formula  symmetry  functional  ε′(633 nm)
TiV5Pt2  P4/mbm  ML-DFT (r2SCAN)  -5.2
SrZn4Ag6Pd10Pt3  R-3m  ML-DFT (r2SCAN)  -6.3
Ru2RhPd  P4/mmm  ML-DFT (r2SCAN)  -33.7
TiAuPt2  P4/mmm  ML-DFT (r2SCAN)  10.4
Ti3Ga9Ir2Ru10  Immm  ML-DFT (r2SCAN)  12.5
AlTm7  Fm-3m  ML-DFT (r2SCAN)  -8.9
ZrScCu  I4mm  ML-DFT (r2SCAN)  -3.9
ZnGa2Al9  P4/mmm  ML-DFT (r2SCAN)  -47.7
SrAu4Ge3  P4/mmm  ML-DFT (r2SCAN)  -0.4
Sr2MgIn9  P4/mmm  ML-DFT (r2SCAN)  -28.4
Ta2GaZn5  Pbam  ML-DFT (r2SCAN)  5.7
CaNbRh2  P-6m2  ML-DFT (r2SCAN)  4.6
YPu2O6  Immm  ML-r²SCAN+U  6.3
Zn3Co2Cu2RuRh  P3m1  ML-DFT (r2SCAN)  -9.3
PtSc6S4  Cmcm  ML-DFT (r2SCAN)  -5.0
Ni9CuSn2  P4/mmm  ML-DFT (r2SCAN)  -12.0
La2HfIr4Sb3  P-4m2  ML-DFT (r2SCAN)  8.9
HfBiS  Immm  ML-r²SCAN+rVV10  5.2
Ni4AlGe  P63mc  ML-DFT (r2SCAN)  -6.0
BaAl7Zn5  Imm2  ML-DFT (r2SCAN)  -31.6
HfAlFe5NiTe4  P4/mmm  ML-DFT (r2SCAN)  6.1
Y6Sc3Zn4Ge2Bi6  Cmmm  ML-r²SCAN+rVV10  8.3
ZrTiPt2  P4/mmm  ML-DFT (r2SCAN)  -6.3
LaCu4Sb2Pt2Au6  P4/nmm  ML-DFT (r2SCAN)  -5.2